hexagonal Y6RhGa2 (P-62m) by ML-r²SCAN → formation energy per atom -0.6 eV atom⁻¹
triclinic TcIn15Ge31As16S (P1) by ML-HSE06 → predicted electronic band gap 0.4 eV
Rh8In2As (P4/mmm), (101) surface by ML-r²SCAN → γ_surf 1.7 J/m^2
rhombohedral gallium selenide (R3m), F_{Se} by ML-r2SCAN+rVV10 with HSE06 band edges (remark: further charges may be stable) → (+/0) donor level above the valence band 0.7 eV
CoCr2O4(110)/Cu3TaSe4(100) heterostructure by ML-r2SCAN+rVV10 with HSE06 band edges → VBM of CoCr2O4 relative to Cu3TaSe4 -0.8 eV
non-crystalline tungsten aluminum oxynitride (Al/(W+Al) = 0.19, N/(N+O) = 0.12) by ML-r²SCAN (remark: a learned potential made the glass) → dielectric constant κ (static) 10
NbFeSb(110)/Ag2BaS2(0001) heterostructure by ML-r2SCAN+rVV10 with HSE06 band edges → VBM of NbFeSb relative to Ag2BaS2 1.2 eV
Ta3Mo/a-Al2O3 interface by ML-r²SCAN (remark: a learned potential made the glass) → work per unit area to separate the interface without relaxation 2.9 J/m^2